Surrogate-model predictions.

YF3(010)–Os(0001) interface by ML-r2SCAN+rVV10 with HSE06 band edges -> Schottky barrier Φ_n 4.1 eV